Neural-network predictions (not simulated directly)

Crystal, Space group, Theory, Remark, Result
Nb3Si2(110) contact to trigonal La2O3(0001), -, ML-r2SCAN+rVV10 with HSE06 band edges, this method failed a lab check, electron barrier height 1.39 eV
Ag3Cu3P12Si6Sn4, "R3m, #160", ML-TASK, -, estimated band gap Eg 0.61 eV
Ag(001) on MgF2(101) (rutile structure), -, ML-r2SCAN+rVV10, this method failed a lab check, reversible work per unit area to separate the interface into two free surfaces 0.46 J m⁻²
"Cu(110) contact to BAs(100), lattice match 2", -, ML-r2SCAN+rVV10 with HSE06 band edges, this method failed a lab check, electron barrier height 1.45 eV
NaInSe2(11-20)/ZnSe(110), -, ML-r2SCAN+rVV10 with HSE06 band edges, -, VBM of NaInSe2 relative to ZnSe -0.48 eV
NiO3Zr, "R-3, #148", ML-r2SCAN+U, without LO-TO splitting, maximum zone-center phonon frequency (no LO-TO splitting) 676 cm⁻¹
Au4Pt5, "Fddd, #70", "ML-r2SCAN+rVV10, from the Fermi surface", -, directionally averaged Drude plasma energy 5.34 eV
CaSc/Al2O3, -, ML-r²SCAN, a learned potential made the glass; this method failed a lab check, effective work function (EWF) 3.25 eV